Values estimated by a neural network for materials that may not exist (not first-principles results).

[ML-r2SCAN+rVV10 with HSE06 band edges] Pd(111) on top of KTaO3(110) (cubic perovskite structure): electron barrier = 0.19 eV
[ML-r²SCAN] trigonal Ba3SrCo8O16 (P-31m): shear modulus = 45.1 GPa
[ML-r²SCAN] Mg6Rh5Pd (Cmmm): estimated band gap = 0.00 eV
[ML-r²SCAN] amorphous Ti0.81Ta0.12Zr0.07 (remark: a learned potential made the glass; the modulus is about 15% above a fully relaxed glass's): Young's modulus = 86 GPa
[ML-HSE] ZrAs2PbCl8F2 (C2/m), (131) surface, from the bulk band edges: ionization energy = 7.55 eV
[ML-r2SCAN with HSE06 band edges] HfPd3/GaAs(110) interface (remark: this method failed a lab check): electron barrier = 0.62 eV
[ML-RPBE] tetragonal HfFe2N(001) surface (P4/nmm): adsorption energy of H by RPBE = 0.16 eV
[ML-r²SCAN] tetragonal ScFeGa5 (P4/mmm): plasma frequency = 3.04 eV